Surrogate-model predictions

ferroelectric orthorhombic hafnium dioxide, interstitial Mn neighboring Sr incorporated on the Hf sublattice | ML-predicted HSE (remark: shallow levels aren't counted) | acceptor ionization energy (0/−) 3.23 eV